The following values are all machine-learning estimates of the named functional's results, rather than calculations or measurements. Some random noise has been added.

For the NiSi2/SiGe(110) interface with Ag at an interstitial site (remark: an idealized interface), the dopant segregation energy at the ML-estimated r2SCAN level of theory is -1.4 eV.
Applied to an interface holding Mg impurities at 7.8e14 cm⁻² between Ta(110) and δ-MoN-type MoN(10-10) (remark: not checked against measurements), ML-estimated r2SCAN gives the relaxed adhesion energy (work per area to split the interface, minimized over which surface keeps the impurity) as about 2.0 J/m2.
According to ML-estimated r2SCAN, the interfacial dopant segregation energy for Sc at an interstitial site sitting between the Ca (fcc) film and the Si(001) surface (remark: an idealized interface) equals -0.9 eV.
For substitutional In in the interfacial region of Os (hcp)/Si(111) (remark: an idealized interface), we find the ML-estimated r2SCAN segregation energy (energy change on moving the dopant from inside the semiconductor to its most stable interface site) to be -1.15 eV.
Question: For an interface holding Cr at 8.3 atoms per nm² between Sb(0001) and Ta-ended ε-Fe2N-type Ta2N(0001) (remark: not checked against measurements), what is the relaxed work of adhesion in ML-estimated r2SCAN? Answer: 2.8 J/m².
Using ML-estimated HSE06, we find that the defect-pair binding energy (all species neutral, positive for attraction) for Bi on the O sublattice in the first coordination shell of Mn at an interstitial site in bixbyite Y2O3 is 2.69 eV.
ML-estimated HSE06 | one N atom in an interstitial position next to interstitial Nb in Ga2O3 (C2/m) | neutral-pair binding energy | 4.5 eV
Within the ML-estimated r2SCAN approximation, the work of separation (relaxed separated slabs minus the joined interface, per unit area, with the impurity on its preferred side) for Ag(111) on NiSi2(111) (fluorite structure) with 2.0e14 atoms/cm² of Si where the two meet (remark: not checked against measurements) takes the value about 1.35 J/m2.
Based on ML-estimated HSE06, the association energy (energy released on pairing, with all species neutral) for a single Sc atom replacing Hf and Na occupying one Hf site side by side in hafnon, HfSiO4 is estimated at -0.1 eV.
Here the solute segregation energy (energy with the dopant at its preferred interface site less that with it in the semiconductor) for C at an interstitial site at an interface site in the Na (bcc)/Si(001) stack (remark: an idealized interface) is given by ML-estimated r2SCAN as about -1.63 eV.
For a defect pair in Si (Fd-3m) with Ca on a host lattice site next to the Zn interstitial, the defect-pair binding energy (all species neutral, positive for attraction) expected from ML-estimated HSE06 is 2.7 eV.
The ML-estimated HSE06 result for the pairwise binding energy of a complex of a single F interstitial and Sb on the Ge sublattice at nearest-neighbour separation in SiGe (F-43m) (remark: all defects neutral) is 1.6 eV.
For the segregation energy (best interface site versus semiconductor bulk, negative values favour pile-up) for the C interstitial at the Ge(110) face beneath a layer of WSi2 (remark: an idealized interface), the ML-estimated r2SCAN value is about -3.28 eV.
The ML-estimated r2SCAN functional places the relaxed work of separation (cost per unit area of detaching the film, with the impurity on the more favourable face) for the Au(111)/Y2SiO5(-111) (X2 oxyorthosilicate structure) junction incorporating O at 0.91 monolayer coverage (remark: not checked against measurements) at 0.5 J/m2.
We consider Cl at an interstitial site at the junction of SrGe and Si(110) (remark: an idealized interface), for which the ML-estimated r2SCAN segregation energy (energy change on moving the dopant from inside the semiconductor to its most stable interface site) is -4.6 eV.
